Estimated by a model fitted to DFT

## NdB3O6(10-1)/DyCl3(010) junction
estimated r2SCAN+rVV10 results
work of separation: 0.37 J/m²

## P21/c MoO2(100) on I4/mcm Ta2Ni(211)
estimated r2SCAN+rVV10 results
work of separation: 3.34 J/m²

## Ni2B(110)/Ag2O3(110) junction
estimated r2SCAN+rVV10 results
remark: this method failed a lab check: work of separation
work of separation: 4.18 J/m²

## UO3(100)/Ga2Te5(121) junction
estimated r2SCAN+rVV10 results
work of separation: 0.58 J/m²

## Y2C3(100)/HoS(100) junction
estimated r2SCAN+rVV10 results
work of separation: 1.31 J/m²

## Pa-3 CuS2(110) on P63/mcm Hf5Ge3(10-10)
estimated r2SCAN+rVV10 results
work of separation: 4.51 J/m²

## LiPd(0001)/NbSi2(0001) junction
estimated r2SCAN+rVV10 results
work of separation: 3.67 J/m²

## HfTe5(021)/ThNi2(10-11) junction
estimated r2SCAN+rVV10 results
work of separation: 2.14 J/m²

## R-3m RbLaO2(0001) on Pnma SrH2(001)
estimated r2SCAN+rVV10 results
work of separation: 0.29 J/m²

## Fm-3m Cs2ZrCl6(100) on Fm-3m Rb2PtCl6(100)
estimated r2SCAN+rVV10 results
work of separation: 0.29 J/m²

## P4mm BaTiO3(100) on I4/mmm Ba2ZrS4(101)
estimated r2SCAN+rVV10 results
work of separation: 0.83 J/m²

## δ-NbN(100)/SrAgP(10-14) junction
estimated r2SCAN+rVV10 results
remark: this method failed a lab check: work of separation
work of separation: 0.98 J/m²

## BeSe(110)/tetragonal GeO2(110) junction
estimated r2SCAN+rVV10 results
work of separation: 0.44 J/m²

## VIr3(110)/CdP2(110) junction
estimated r2SCAN+rVV10 results
remark: this method failed a lab check: work of separation
work of separation: 2.87 J/m²

## RuAl(110) on KCl(001) (rock salt structure)
estimated r2SCAN+rVV10 results
remark: this method failed a lab check: a work of adhesion's change between two substrates
work of separation: 0.43 J/m²

## HgF2(111)/DyCl3(021) junction
estimated r2SCAN+rVV10 results
work of separation: 0.49 J/m²